Surrogate-model predictions

cubic YIr2(100) grown on cubic YbHg(100) by surrogate r2SCAN+rVV10 => work of separation (WoS) 3.07 J/m^2
CuZn(110) on ScB2(10−11) (aluminium diboride structure) by surrogate r2SCAN+rVV10 (remark: this method has passed no lab check, and failed one on pairs that react) => interfacial cleavage energy 2.69 J/m^2